A fitted model's guesses for possibly hypothetical materials (not calculations):

At the ML-DFT (r2SCAN) level, La$_{6}$Ti$_{2}$Ge$_{8}$Rh [P2$_{1}$/m, No. 11] shows a formation energy of -0.9 eV/atom.
According to ML-DFT (r2SCAN), SrInSi [P6$_{3}$/mmc, No. 194] has a formation energy of -0.4 eV/atom.
At the ML-DFT (r2SCAN) level, Zr$_{3}$Al$_{6}$Ga$_{8}$Cu$_{12}$Au$_{24}$ [P3m1, No. 156] shows a formation energy of -0.3 eV/atom.
At the ML-hybrid DFT (HSE06) level, YBi3V4O16 [C222] shows a formation energy of -2.3 eV/atom.